Estimates, from a fitted model

Columns: ML-estimated linear thermal expansion coefficient [10⁻⁶/K]; ML-estimated enthalpy of formation [eV/atom]
CdGeO₂ 10.3 -1.4
Zr0.9Sc0.1O1.9009 8.4 -3.8
KGd(WS₄)₂ 16.2 -1.0
YCO₃F 10.9 -3.0
BaCsF₃ 23.9 -3.6
HErSe₂ (R3̄m) 13.2 -1.3
SiAg₂TeO₆ 10.7 -1.4
LuGe2Pt2W (I4/mmm) 9.0 -0.67
Zn0.06Ni0.94P2O6 10.4 -2.2
NiReO₃ 7.7 -1.5
TePH₉Sr₃OF₄ 23.1 -1.6
Yb₆Mg₂O₁₁ 8.7 -3.6
NdRh3N 9.2 -0.67
Ti₀.₇₉Nb₀.₂₁N 9.2 -1.7
Ho₂Ba₁₇ 20.1 -0.02
TlSeF₅ 34.5 -1.8
In₃FeO₆ (C2) 8.8 -1.9
Bi₀.₉₅Sb₀.₀₅Se 16.5 -0.30
AlFe₂B 11.3 -0.34
Cu2SnPbSe4 9.8 -0.37
Ba₂₄Si₁₃₆ 10.2 -0.21
SiHf3C3Sn 8.0 -0.65
LaWO₄ 8.5 -2.9
AgGe₂Sb₃ 8.3 0.05